These calculated values have been blurred a little, so none is exact.

Next is the H–N complex (H$_{\mathrm{i}}$–N$_{\mathrm{O}}$) in A-type lanthanum oxide, where approximate HSE06 puts the complex binding energy for neutral pair from neutral constituents (positive means attraction) at about 4.3 eV.
The (-3/-1) transition level above the valence band for the vacancy–B complex (Vac$_{\mathrm{Be}}$–B$_{\mathrm{Be}}$) in wurtzite beryllium oxide, according to approximate r2SCAN, is about 7.50 eV.
If you need the work of adhesion W$_{ad}$ for rigid separation for largely disordered TiZr/HfO$_2$, with 7 O/nm² at the interface (remark: a learned potential made the glass), approximate r2SCAN gives 3.22 J/m².
Note that the approximate HSE06+SOC segregation energy relative to the bulk for an amorphous Ti$_{0.50}$(Si,Ge)0.50 contact to Si$_{0.5}$Ge$_{0.5}$ with Ga replacing Ge at film site 13 (neighbors: 8 Ti + 1 Si, sample 3) is about -0.5 eV.
With the approximate r2SCAN functional, the (-3/-2) triple acceptor level above the valence band for the Y–Hf complex (Y$_{\mathrm{Al}}$–Hf$_{\mathrm{Al}}$) in corundum (alumina) (remark: some electrons of Hf_Al–Y_Al(-2) may be the host's own; some electrons of Hf_Al–Y_Al(-3) may be the host's own) works out to about 7.6 eV.
[approximate r2SCAN with HSE06 band edges] The electron barrier height for ZnO(10$\bar{1}$0) with an Ir overlayer (remark: this method failed its lab check) is about 0.5 eV.
At the approximate HSE06 level, the highest transition-state energy among solute hops for B-vacancy-assisted migration of B-site Al in zinc-blende boron arsenide (F$\bar{4}$3m, #216, q = -3) (remark: The r2SCAN search in 216 sites also met a path whose top is at only about 3.4 eV) is 1.29 eV.
Checked the approximate HSE06 (-1/0) acceptor level below the conduction band for the Sc–B complex (Sc$_{\mathrm{Al}}$–B$_{\mathrm{Al}}$) in wurtzite aluminum nitride (P6$_3$mc, #186) and got about 0.40 eV.
Density functional theory with approximate r2SCAN+rVV10 with HSE06 band edges puts the barrier height for electrons going from WS$_2$ to WSTe for a bilayer with WSTe on top of WS$_2$ at about 1.0 eV.
